Formula; Space group; Method; Hole mass [m_e]
PaTlI₆; C2/m; ML-r2SCAN+rVV10; 1.03
CaGe(AsO4)2; R3m; ML-r2SCAN; 2.91
Tl₃I₂Br; Immm; ML-r2SCAN+rVV10; 0.39
CoCs₃F₅; I4/mcm; ML-r2SCAN+U; 21.5
NaClO3; P21/m; ML-r2SCAN; 4.5
ZnSc4O8; C2/m; ML-r2SCAN+U; 2.83
TiLuAgS₄; P2; ML-r2SCAN; 0.62
InLaPd₂O₄; P3̄m1; ML-r2SCAN; 2.00
MoBaF₅; P2₁2₁2₁; ML-r2SCAN+U; 24.6
NaBS₂O₈; P2/c; ML-r2SCAN; 9.0
YCaNaCl₆; P3̄1c; ML-r2SCAN+rVV10; 3.3
RuZnLaSrO₆; F4̄3m; ML-r2SCAN; 2.57